These calculated values have been blurred a little, so none is exact

Within approximate r2SCAN, Ti migration by the interstitial mechanism in AlN (P63mc) (wurtzite, charge +2, unpaired electrons: 2) (remark: r2SCAN's barrier changed by +0.32 eV from the smaller supercell to the larger, so it may not be converged in the cell's size; The lowest form's or the saddle's largest moves, in the smaller cell and then in HSE06, add up to over 0.8 Å, so HSE06's value is less sure) is found to have an energy barrier for migration within the (0 0 1) plane of 2.38 eV. Within approximate HSE06, Pd_{i} diffusion in tetragonal tin dioxide (P4_2/mnm) (rutile, +2 charge state) is found to have a migration barrier along [0 0 1] of 1.15 eV. The C-Sn pair (C_{O}–Sn_{Si}) in alpha-quartz silica was studied in approximate HSE06 (remark: C_O–Sn_Si(-2) has rearranged away from the named sites), where its binding energy Eb for C_{O}^{-2} + Sn_{Si}^{0} ⇌ (C_{O}–Sn_{Si})^{-2} (positive = bound) equals 1.62 eV. Within approximate HSE06, the Ga-Sb pair (Ga_{Si}–Sb_{Si}) in silicon is found to have a binding energy Eb for neutral pair from neutral constituents (positive = bound) of 1.99 eV. Within approximate HSE06, the C-In pair (C_{O}–In_{Ga}) in β-gallium oxide (C2/m) is found to have a charge-state transition level (-1/-2) referenced to the VBM of 3.65 eV. P on In's site next to Sn on In's site in zinc-blende InP (F-43m) was studied in approximate HSE06, where its charge-state transition level (+3/+2) referenced to the VBM equals 0.48 eV. The vacancy-H pair (V_{Si}–H_{i}) in zircon-type ZrSiO4 was studied in approximate HSE06 (remark: the host may rearrange around v_Si–H_i(0)), where its charge-state transition level (0/-3) referenced to the VBM equals 2.55 eV. Within approximate r2SCAN, diffusion of the F_{N}-V_{N} complex in orthorhombic disilicon dinitride oxide (Cmc2_1) (orthorhombic, +3 charge state) (remark: r2SCAN's barrier changed by -0.31 eV from the smaller supercell to the larger, so it may not be converged in the cell's size; The guest and the vacancy have formal charges of one sign, so they may repel, and be kept together only by the definition; At the highest saddle the closed shell isn't the lowest electronic state) is found to have a migration barrier along [0 1 0] of 4.28 eV.